# Values estimated by a neural network (not calculations)

tetragonal Ag2Pt5IrB2 [#127] by ML-DFT-r2SCAN → worst-axis resistivity scaling figure of merit ρ0 × λ 19.8 ×10⁻¹⁶ Ω m²
rhombohedral MgCu3ZnSi [#160] by ML-DFT-r2SCAN → worst-axis resistivity scaling figure of merit ρ0 × λ 15.7 ×10⁻¹⁶ Ω m²
rhombohedral MgPt5Sb [#166] by ML-DFT-r2SCAN → worst-axis resistivity scaling figure of merit ρ0 × λ 18.2 ×10⁻¹⁶ Ω m²
Ba6Rh2PdAu [R3] by ML-DFT-r2SCAN → worst-axis resistivity scaling figure of merit ρ0 × λ 39.5 ×10⁻¹⁶ Ω m²
orthorhombic Al13Ir3 [#38] by ML-DFT-r2SCAN → worst-axis resistivity scaling figure of merit ρ0 × λ 37.1 ×10⁻¹⁶ Ω m²
CaNiPtGe2 [I-4m2] by ML-DFT-r2SCAN → worst-axis resistivity scaling figure of merit ρ0 × λ 12.6 ×10⁻¹⁶ Ω m²
orthorhombic CsEuZnTe3 [#63] by ML-r2SCAN+rVV10 → worst-axis resistivity scaling figure of merit ρ0 × λ 250 ×10⁻¹⁶ Ω m²
tetragonal La2Sc2Ga2O [#139] by ML-DFT-r2SCAN → worst-axis resistivity scaling figure of merit ρ0 × λ 79 ×10⁻¹⁶ Ω m²